At the ML-DFT-r2SCAN level, monoclinic BaSr7Hf6Si2B16O48 in P2 shows a hole mass of 14.0 m_e.
At the ML-DFT-HSE06 level, orthorhombic AgIn2AsTe2 in Cmc21 shows a predicted band gap of 0.53 eV.
At the ML-DFT-HSE06 level, a Cl substitutional on O in orthorhombic YBO2Se in Cmc21 (remark: further charges may be stable) shows a transition level above valence band (0/-1) of 2.63 eV.
According to ML-DFT-r2SCAN, orthorhombic CaNaScS3 in Pnma has an energy of formation of -2.07 eV/atom.